Within ML-DFT-HSE06, a sulfur vacancy in BiLuS3 [No. 161] (remark: further charges may be stable) is found to have a (0/-1) CTL above the VBM of 2.19 eV.